ML estimates (not simulated directly).

a-(SnO2)0.622(In2O3)0.22(GeO2)0.159 by ML-r2SCAN+rVV10 (remark: a learned potential made the glass) -> Young's modulus 114 GPa